ML estimates for real and hypothetical materials (not simulated directly):

hexagonal Au<sub>2</sub>NiZr<sub>3</sub>Si<sub>3</sub> (P-62m, no. 189) | ML-r2SCAN | interband ε2 (1.5 eV): 23.2
tetragonal Ag<sub>5</sub>CuZn<sub>4</sub>Al<sub>2</sub> (P4<sub>2</sub>mc, no. 105) | ML-r2SCAN | interband ε2 (1.5 eV): 17.9
tetragonal Zn<sub>4</sub>PdPt<sub>8</sub> (I4/m, no. 87) | ML-r2SCAN | interband ε2 (1.5 eV): 32.5
orthorhombic Ga<sub>2</sub>ScY (Cmcm, no. 63) | ML-r2SCAN | interband ε2 (1.5 eV): 22.0